Estimates, from a fitted model

For each compound: ML-estimated band gap [electron-volts]; ML-estimated bulk modulus [gigapascals]; ML-estimated enthalpy of formation [eV/atom]
K2Ga3Cu0.9Co0.1Se6: 1.64 31 -0.9
Nd0.97La0.03Bi2ISe4: 0.87 39 -0.9
In0.1Al0.9As0.9P0.1: 2.17 74 -0.58
Sr3SbS3F3: 2.44 47 -2.7
RbEr2Na3S5: 3.19 41 -1.9
K6Gd6Re2Pd3O22: 1.62 90 -2.5
Sb2Se0.03S2.97: 1.68 27 -0.29
C26H16Se0.2S1.8: 2.03 11 0.11